Surrogate-model predictions

ML-estimated r2SCAN+rVV10 run on film of YH2(110) on BiAlO3(11-20) (remark: this method failed a lab check: work of separation) finished: ideal work of separation = 2.77 J/m²
ML-estimated r2SCAN+rVV10 run on film of Tl(10-10) on Li(110) finished: ideal work of separation = 1.18 J/m²
ML-estimated r2SCAN+rVV10 run on YOF(0001) covered by Pd(111) (remark: this method failed a lab check: a work of adhesion's change between two substrates) finished: ideal work of separation = 0.62 J/m²
ML-estimated r2SCAN+rVV10 run on film of RbBr(100) on InGaN2(010) [wurtzite (10-10)] finished: ideal work of separation = 0.45 J/m²
ML-estimated r2SCAN+rVV10 run on film of Ni(100) on CdF2(110) (remark: this method failed a lab check: work of separation) finished: ideal work of separation = 1.33 J/m²
ML-estimated r2SCAN+rVV10 run on film of Cu3Ge(001) on Mo2N(100) finished: ideal work of separation = 2.8 J/m²
ML-estimated r2SCAN+rVV10 run on film of CaO(100) on LaN(100) finished: ideal work of separation = 0.54 J/m²
ML-estimated r2SCAN+rVV10 run on HfGeO4(001) covered by Ir(111) (remark: this method failed a lab check: a work of adhesion's change between two substrates) finished: ideal work of separation = 1.08 J/m²
ML-estimated r2SCAN+rVV10 run on P213 CoSi(100) on Cmmm Ta5B6(010) finished: ideal work of separation = 4.09 J/m²
ML-estimated r2SCAN+rVV10 run on Fm-3m TaN(100) on P2/c ScNbO4(010) (remark: this method failed a lab check: work of separation) finished: ideal work of separation = 1.72 J/m²
ML-estimated r2SCAN+rVV10 run on film of Al(111) on Ag2BaSnS4(100) (remark: this method failed a lab check: work of separation) finished: ideal work of separation = 0.86 J/m²
ML-estimated r2SCAN+rVV10 run on film of Cu2MgSiS4(010) on LiO(10-10) finished: ideal work of separation = 0.25 J/m²
ML-estimated r2SCAN+rVV10 run on film of TiN(100) on PtSn(10-10) finished: ideal work of separation = 0.99 J/m²
ML-estimated r2SCAN+rVV10 run on Re-ended ReB2(0001) covered by Ca(111) (remark: this method has passed no lab check, and failed one on pairs that react) finished: ideal work of separation = 2.42 J/m²
ML-estimated r2SCAN+rVV10 run on film of Ti6O(0001) on MgAu(110) finished: ideal work of separation = 3.08 J/m²
ML-estimated r2SCAN+rVV10 run on film of Pd(111) on MnF2(100) (remark: this method failed a lab check: work of separation) finished: ideal work of separation = 0.63 J/m²